1. Fe-Cr-Tc compound FeCr₂Tc (P4₂/mmc): ML-r2SCAN meta-GGA predicted band-gap energy 0.0 eV